Formula & Theory & Remark & Material density [g cm⁻³] \\
\hline
Ga$_{23}$Sb$_{32}$Te$_{37}$Se$_8$ glass & ML-r2SCAN+rVV10 & a learned potential made the glass & 5.61 \\
amorphous Mo88Ni6Zr6 & ML-r2SCAN meta-GGA & a learned potential made the glass & 9.64 \\
non-crystalline Ta$_{84}$Cu$_{16}$ & ML-r2SCAN meta-GGA & a learned potential made the glass & 15.39 \\
amorphous Si55Ni36Ca9 oxide & ML-r2SCAN+rVV10 & a learned potential made the glass & 3.05 \\
82.4SiO$_2$-11.8Al$_2$O$_3$-5.9B$_2$O$_3$ glass (mol%) & ML-r2SCAN+rVV10 & a learned potential made the glass & 2.26 \\
amorphous In69Ni31 oxide & ML-r2SCAN+rVV10 & a learned potential made the glass & 6.67 \\
87HfO$_2$-13Lu$_2$O$_3$ glass (mol%) & ML-r2SCAN+rVV10 & a learned potential made the glass & 9.45 \\
44.2TiO$_2$-39.5WO$_3$-12.2B$_2$O$_3$-4.1Al$_2$O$_3$ glass (mol%) & ML-r2SCAN+rVV10 & a learned potential made the glass & 4.33 \\
54BaO-46HfO$_2$ glass (mol%) & ML-r2SCAN+rVV10 & a learned potential made the glass & 6.82 \\
67.8GeO$_2$-13La$_2$O$_3$-19.2TiO$_2$ glass (mol%) & ML-r2SCAN+rVV10 & a learned potential made the glass & 4.73 \\
62.6HfO$_2$-22.7La$_2$O$_3$-14.7ZrO$_2$ glass (mol%) & ML-r2SCAN+rVV10 & a learned potential made the glass & 7.69 \\
non-crystalline Al$_{70}$B$_{24}$Ga$_6$ & ML-r2SCAN meta-GGA & a learned potential made the glass & 3.56 \\
Sb$_{23}$Ge$_{28}$Se$_{49}$ glass & ML-r2SCAN+rVV10 & a learned potential made the glass & 5.03 \\
Sb$_{28}$As$_9$Se$_{52}$S$_{11}$ glass & ML-r2SCAN+rVV10 & a learned potential made the glass & 4.83 \\
63.9SiO$_2$-23.1Y$_2$O$_3$-12.9Al$_2$O$_3$ glass (mol%) & ML-r2SCAN+rVV10 & a learned potential made the glass & 3.54 \\
78ZnO-13.4P$_2$O$_5$-8.5Al$_2$O$_3$ glass (mol%) & ML-r2SCAN+rVV10 & a learned potential made the glass & 4.32 \\